The numbers that follow are not calculations or measurements: all are machine-learned estimates of what the specified method would give. Some random noise has been added.

The total binding energy (energy released on assembling the neutral cluster from isolated neutral defects) obtained with surrogate HSE06 for the B2SV cluster in germanium is 2.8 eV.
The entry for Li at an interstitial site bound to a vacancy whose nearest neighbours include two Zn in silicon records the surrogate HSE06 sequential binding energy (energy with which the preformed neutral cluster holds one further neutral interstitial) as 1.60 eV.
Based on surrogate r2SCAN+rVV10, the relaxed work of separation (impurity left on the energetically preferred surface) for Sb(0001) bonded to MoO2(010) (tugarinovite structure) with Si at 11.2 atoms per nm² in between (remark: this method has passed no lab check, and failed one on pairs that react) is estimated at 0.5 J/m2.
Applied to the Co-on-Y substitution adjacent to interstitial Pd in Y2O3 (Ia-3) (remark: all defects neutral), surrogate HSE06 gives the pair binding energy as 1.93 eV.
In this work, the work of separation after relaxation for the NiAl(110)/TiO2-ended SrTiO3(001) (cubic perovskite structure) interface after the addition of H at 0.12 monolayer coverage (remark: this method failed a lab check: a work of adhesion's change between two substrates) at the surrogate r2SCAN+rVV10 level is 1.3 J/m2.
For reference, the surrogate HSE06 interstitial-to-cluster binding energy for the defect in germanium made by adding interstitial Au to a vacancy whose nearest neighbours include three Si (remark: all defects neutral) is 4.9 eV.
Q: What is the surrogate r2SCAN+rVV10 relaxed work of separation for the Pd(111)/HfO2(111) (baddeleyite structure) interface with a sheet density of 4.1e14 Cr atoms per cm² (remark: this method failed a lab check: a work of adhesion's change between two substrates)? A: 1.5 J/m2.
